Approximate values: calculated results with some random noise added.

For a system consisting of Ga3Ir on amorphous ZrO2 (remark: a learned potential made the glass; doubtful), the approximate r2SCAN with HSE06 band edges Schottky barrier Φ_p is 4.0 eV.
For the segregation energy per defect of a (11-22) grain boundary in Ru with S in hole 2 and its roomy atom taken out, approximate r2SCAN meta-GGA yields about -2.4 eV.
Approximate r2SCAN+rVV10 with HSE06 band edges predicts the valence band lineup (film measured from the substrate) for the F-43m ZnSe(110)/Pnma YScO3(001) heterojunction to be 1.36 eV.
Approximate r2SCAN meta-GGA | a calcium dopant on an aluminum site neighboring an aluminum vacancy (Ca_Al–V_Al) in sapphire (Al2O3) (remark: Ca_Al–v_Al(+1) can rearrange into a lower defect; a lower state of Ca_Al–v_Al(+1) may be missing; Ca_Al–v_Al can rearrange into a lower defect; the host may rearrange around v_Al(+1); v_Al can rearrange into a lower defect) | binding energy (> 0 is attractive) for Ca_Al⁰ + V_Al⁺ → (Ca_Al–V_Al)⁺ | about 1.36 eV
We consider a carbon dopant on an oxygen site neighboring a magnesium dopant on a hafnium site (C_O–Mg_Hf) in monoclinic HfO2 (P21/c) (remark: the host may rearrange around C_O–Mg_Hf(+4); C_O–Mg_Hf(+4) may not be converged; the host may rearrange around C_O(+6); C_O(+6) may not be converged), for which the approximate PBE0 binding energy (> 0 is attractive) for C_O⁶⁺ + Mg_Hf²⁻ → (C_O–Mg_Hf)⁴⁺ is about 4.5 eV.
Turning to Al0.6875Ga0.3125As0.6875P0.3125/AlAsP (P fraction 0.4375), pseudomorphic on GaAs0.375P0.625(001), the approximate HSE06 + SOC conduction band lineup (second layer measured from the first layer) amounts to -0.37 eV.
At the approximate HSE06 hybrid DFT level, the binding energy (> 0 is attractive) for neutral pair from neutral constituents for boron at a substitutional site neighboring an interstitial lithium atom (B_Si–Li_i) in diamond cubic Si (Fd-3m) is about 1.11 eV.
Based on approximate HSE06 hybrid DFT, the segregation energy from bulk AlN for Zn in place of Al or Ga at the interface of AlN on GaN(0001) (2.85×10¹⁴ per cm²) is estimated at about -0.16 eV.
In this work, the (2+/3+) level relative to the valence band maximum for a calcium dopant on a zirconium site neighboring a chlorine dopant on an oxygen site (Ca_Zr–Cl_O) in monoclinic ZrO2 (P21/c) (remark: the host may rearrange around Ca_Zr–Cl_O(+3); Ca_Zr–Cl_O(+3) may not be converged; the host may rearrange around Ca_Zr–Cl_O(+2); a lower state of Ca_Zr–Cl_O(+2) may be missing) at the approximate HSE06 hybrid DFT level is 0.81 eV.
With exchange and correlation described by approximate r2SCAN meta-GGA, the segregation energy from bulk In0.5Ga0.5P for substitutional Zn on the Al, Ga or In site at the In0.5Al0.5P/In0.5Ga0.5P(001) heterointerface (0.78·10¹⁴ at./cm²) is about 0.10 eV.
The approximate HSE06 hybrid DFT value of the binding energy (> 0 is attractive) for Hf_Y⁰ + Hf_Y⁺ → (Hf_Y–Hf_Y)⁺ for a hafnium dopant on an yttrium site neighboring a hafnium dopant on an yttrium site (Hf_Y–Hf_Y) in cubic Y2O3 is about -0.19 eV.
Based on approximate r2SCAN+rVV10, the ideal work of separation (W_sep) for Fm-3m Co2MnSn(111) on top of P63/mmc C(0001) is estimated at 1.0 J m-2.
When N on O's site next to a vacancy of O in InGaZnO4 (P2/m, an ordered alloy) (remark: the host may rearrange around N_O–v_O(+7); N_O–v_O(+7) may not be converged; N_O–v_O(+6) may not be converged) is treated with approximate HSE06 hybrid DFT, the (6+/7+) level's depth below the conduction band minimum is about 2.8 eV.
